ML estimates for real and hypothetical materials (not calculations).

We ran ML-r2SCAN on VIr on CdS(0001) and found that its interfacial energy γ is 0.9 J/m2.
When the Si(110)/NiP interface is calculated with ML-r2SCAN, the interfacial energy γ is 1.0 J/m2.
When ZrAs on InAlAs2(001) is calculated with ML-r2SCAN, the interfacial energy γ is 0.8 J/m2.
When NbO on CdS(0001) is calculated with ML-r2SCAN, the interfacial energy γ is -1.2 J/m2.
We ran ML-r2SCAN on the GaAs(001)/Ti3SiC2 interface and found that its interfacial energy γ is -0.8 J/m2.
When the Ge(001)/Pd2As interface is calculated with ML-r2SCAN, the interfacial energy γ is 0.3 J/m2.
We ran ML-r2SCAN on the GaP(110)/Ti3Ir interface and found that its interfacial energy γ is -0.1 J/m2.
When the Si(110)/Co2Si interface, with interfacial Sb is calculated with ML-r2SCAN, the interfacial energy γ is 0.7 J/m2.
When NbIr on Si(001), with segregated N is calculated with ML-r2SCAN, the interfacial energy γ is 0.1 J/m2.
When TiCr2 on GaN(10-10) is calculated with ML-r2SCAN, the interfacial energy γ is 0.7 J/m2.
We ran ML-r2SCAN on the Si(001)/ZrRu interface and found that its interfacial energy γ is 0.6 J/m2.
We ran ML-r2SCAN on the InGaP2(001)/HfNi2Si2 interface and found that its interfacial energy γ is 0.7 J/m2.